All results below come from a machine-learned surrogate that estimates what the named method would give; none is a calculation or measurement. Some random noise has been added.

For the Ru interstitial bound to the GaV complex in diamond-cubic germanium (Fd3̄m, cubic), the surrogate HSE06 hybrid DFT attachment energy (one extra neutral interstitial joining a neutral cluster, positive if bound) is 3.5 eV.
Method: surrogate r2SCAN meta-GGA; property: segregation energy (best interface site versus semiconductor bulk, negative values favour pile-up); structure: the ZrRh3 (relaxed from COD 1539035)/Si(001) heterointerface hosting the Sc interstitial (remark: an idealized interface); value: -3.0 eV.
Note that the surrogate r2SCAN meta-GGA segregation energy (energy change on moving the dopant from inside the semiconductor to its most stable interface site) for the Pd_i defect located at the Ge(111)/Pd2Si boundary (remark: an idealized interface) is -1.59 eV.
The surrogate r2SCAN meta-GGA result for the bulk-to-interface segregation energy of C at an interstitial site at the boundary between SiGe(110) and a film of LaZn (remark: an idealized interface) is -2.7 eV.
